MgBeO2 (Pna21), (110) surface, from the bulk band edges by ML-hybrid DFT (HSE06) => ionization potential 7.0 eV
Ca3Ga2Ge3 (No. 62) by ML-DFT (r2SCAN) => predicted band gap 0.0 eV
Pr2CuSi (P21/m) by ML-DFT (r2SCAN) => elastic shear modulus 28 GPa
SrMg5Br12 (No. 12) by ML-r²SCAN+rVV10 => me* 0.3 m_0
Mg4NiIr (P4/mmm) by ML-DFT (r2SCAN) => E_f -0.2 eV atom⁻¹
AlGaN2(0001) contacted by LaB6 by ML-DFT (r2SCAN) => interface energy E_int 1.7 J/m²
La7ErO12 (No. 15) by ML-hybrid DFT (HSE06) (remark: 4f levels left out) => predicted band gap 5.1 eV
amorphous Si45Hf37Zr18 oxide by ML-r²SCAN with HSE06's shift (remark: a learned potential made the glass; this method failed a lab check) => predicted Tauc optical gap 5.7 eV